Machine-learning estimates, not calculations

{"formula": "CoSn2(101)/MoB(001) interface", "xc": "ML-estimated r2SCAN+rVV10", "interface separation energy [J/m2]": 2.47}
{"formula": "I-42m Cu2CdSiTe4(001) on Pm-3m CsAu(110)", "xc": "ML-estimated r2SCAN+rVV10", "interface separation energy [J/m2]": 0.58}
{"formula": "Cs2PbCl6(110)/cubic CuI(110) interface", "xc": "ML-estimated r2SCAN+rVV10", "interface separation energy [J/m2]": 0.49}
{"formula": "Fm-3m HoS(100) on Fd-3m YIr2(111)", "xc": "ML-estimated r2SCAN+rVV10", "interface separation energy [J/m2]": 2.21}
{"formula": "tetragonal BaTiO3(110)/SrGd2O4(001) interface", "xc": "ML-estimated r2SCAN+rVV10", "interface separation energy [J/m2]": 1.96}
{"formula": "Ni3P(100)/BaAg2(112) interface", "xc": "ML-estimated r2SCAN+rVV10", "interface separation energy [J/m2]": 2.09}
{"formula": "Ru(0001)/V2O5(001) interface", "xc": "ML-estimated r2SCAN+rVV10", "remark": "this method failed a lab check: work of separation", "interface separation energy [J/m2]": 1.3}
{"formula": "Pm-3m CsBr(110) on I4/mmm SrO2(001)", "xc": "ML-estimated r2SCAN+rVV10", "interface separation energy [J/m2]": 0.34}
{"formula": "Fm-3m LaH2(111) on Fm-3m Ni(110)", "xc": "ML-estimated r2SCAN+rVV10", "interface separation energy [J/m2]": 3.08}
{"formula": "Pb(100)/CoGa3(100) interface", "xc": "ML-estimated r2SCAN+rVV10", "interface separation energy [J/m2]": 1.25}
{"formula": "LaZn(110)/YIr2(110) interface", "xc": "ML-estimated r2SCAN+rVV10", "interface separation energy [J/m2]": 3.67}
{"formula": "YGe3(010)/PaIr3(100) interface", "xc": "ML-estimated r2SCAN+rVV10", "interface separation energy [J/m2]": 5.17}
{"formula": "Bi2SiO5(100)/Cu2ZnGeS4(001) interface", "xc": "ML-estimated r2SCAN+rVV10", "interface separation energy [J/m2]": 0.63}
{"formula": "NbGa3(112)/Sr2B2O5(001) interface", "xc": "ML-estimated r2SCAN+rVV10", "remark": "this method failed a lab check: work of separation", "interface separation energy [J/m2]": 0.92}
{"formula": "Pd7Se4(010)/LaMg3(100) interface", "xc": "ML-estimated r2SCAN+rVV10", "interface separation energy [J/m2]": 3.31}
{"formula": "TiSi2(001) [Cmcm]/MgAl2C2(10-11) interface", "xc": "ML-estimated r2SCAN+rVV10", "remark": "this method failed a lab check: work of separation", "interface separation energy [J/m2]": 1.81}
{"formula": "TeO3(01-12)/BaCl2(001) interface", "xc": "ML-estimated r2SCAN+rVV10", "interface separation energy [J/m2]": 0.83}
{"formula": "I-4 Ni3P(101) on P3121 Se(10-10)", "xc": "ML-estimated r2SCAN+rVV10", "remark": "this method failed a lab check: work of separation", "interface separation energy [J/m2]": 2.14}
{"formula": "MgAg(110)/Mg2NF(101) interface", "xc": "ML-estimated r2SCAN+rVV10", "remark": "this method failed a lab check: work of separation", "interface separation energy [J/m2]": 0.96}
{"formula": "Sc(0001) on CaO(001) (rock salt structure)", "xc": "ML-estimated r2SCAN+rVV10", "remark": "this method failed a lab check: a work of adhesion's change between two substrates", "work of interfacial separation per unit area [J/m2]": 1.07}
{"formula": "Fm-3m ZrC(100) on R-3m PtCoO2(01-12)", "xc": "ML-estimated r2SCAN+rVV10", "interface separation energy [J/m2]": 1.89}
{"formula": "YRh2(110)/ZrRu(110) interface", "xc": "ML-estimated r2SCAN+rVV10", "interface separation energy [J/m2]": 3.88}
{"formula": "WB(112)/AuI(001) interface", "xc": "ML-estimated r2SCAN+rVV10", "remark": "this method failed a lab check: work of separation", "interface separation energy [J/m2]": 0.72}
{"formula": "NaI(100)/SrAu2O4(112) interface", "xc": "ML-estimated r2SCAN+rVV10", "interface separation energy [J/m2]": 0.48}
{"formula": "SrHCl(001)/SrCaSi(001) interface", "xc": "ML-estimated r2SCAN+rVV10", "interface separation energy [J/m2]": 0.42}
{"formula": "interface between Ru(0001) and pseudobrookite-structured Ta3N5(110)", "xc": "ML-estimated r2SCAN+rVV10", "remark": "this method failed its lab check", "work of interfacial separation per unit area [J/m2]": 2.31}
{"formula": "Ir(110)/ZrTe5(021) interface", "xc": "ML-estimated r2SCAN+rVV10", "interface separation energy [J/m2]": 2.53}
{"formula": "CaSe(100)/BiSe2(100) interface", "xc": "ML-estimated r2SCAN+rVV10", "interface separation energy [J/m2]": 0.51}
{"formula": "Fm-3m CoSi2(110) on Pm-3m NdB6(111)", "xc": "ML-estimated r2SCAN+rVV10", "interface separation energy [J/m2]": 2.14}
{"formula": "ZnGa2O4(110)/B6P(10-11) interface", "xc": "ML-estimated r2SCAN+rVV10", "interface separation energy [J/m2]": 2.23}
{"formula": "Ti3AlC2(0001)/InSe(0001) [P6_3/mmc] interface", "xc": "ML-estimated r2SCAN+rVV10", "remark": "this method failed a lab check: work of separation", "interface separation energy [J/m2]": 2.38}
{"formula": "Bi2MgO6(100)/Sb2TeSe2(0001) interface", "xc": "ML-estimated r2SCAN+rVV10", "interface separation energy [J/m2]": 0.83}